Machine-learning estimates, not calculations

Al substituting for Cu as a nearest neighbour of substitutional Mn on the Cu site in cuprite Cu2O was studied in estimated HSE06 (remark: shallow levels aren't counted), where its +2/+1 level below the conduction band minimum equals 1.05 eV.
The B_Si-Zn_Si pair in 4H-SiC (P63mc) was studied in ML-predicted HSE06, where its fixed-charge binding energy (q = -2) equals -0.13 eV.